| crystal | space group | theory | resistivity at 300 K [μΩ cm] |
|---|---|---|---|
| CaNb$_{2}$Si$_{3}$Ir$_{3}$ | #99 | ML-DFT (PBEsol) | 54 |